# Properties predicted by machine learning for materials that may not exist

When orthorhombic Pb₂MnFe₂P₃O₁₂ [Cmmm, orthorhombic] is calculated with ML-r2SCAN+U, the hole effective mass m_p* is 11.5 mₑ.
We ran ML-r2SCAN+rVV10 on rhombohedral RhInS₃ [R3m, rhombohedral] and found that its hole effective mass m_p* is 1.36 mₑ.
When Sr2YTaN4 [P2/m] is calculated with ML-DFT-r2SCAN, the hole effective mass m_p* is 0.51 mₑ.
When GdBa₂SbO₆ double perovskite is calculated with ML-DFT-r2SCAN, the hole effective mass m_p* is 2.07 mₑ.
We ran an ML model of a calculation of effective masses (r2SCAN on HSE06's structure, without spin-orbit coupling) on monoclinic Sb₂AsSe₂ [C2/m, monoclinic] and found that its avg. m_h* is 0.279 mₑ.
We ran ML-DFT-r2SCAN on Er3W2O10 [P213] and found that its hole effective mass m_p* is 18.6 mₑ.
When orthorhombic CrTl₅Cl₈ [Cmmm, orthorhombic] is calculated with ML-r2SCAN+U+rVV10, the hole effective mass m_p* is 1.23 mₑ.
We ran ML-DFT-r2SCAN on monoclinic OsCa₂IO₆ [C2/m, monoclinic] and found that its hole effective mass m_p* is 2.23 mₑ.
When Bi3Mg2Ta3O14 [R-3m] is calculated with ML-DFT-r2SCAN, the hole effective mass m_p* is 2.63 mₑ.
We ran ML-r2SCAN+U on cubic MnP₂O₆ [Pa3̄, cubic] and found that its hole effective mass m_p* is 18.3 mₑ.
When monoclinic Al₂Pb₃F₁₂ [P2₁/c, monoclinic] is calculated with ML-DFT-r2SCAN, the hole effective mass m_p* is 8.3 mₑ.
We ran ML-r2SCAN+rVV10 on rhombohedral BaCs₂O₂ [R3̄m, rhombohedral] and found that its hole effective mass m_p* is 2.16 mₑ.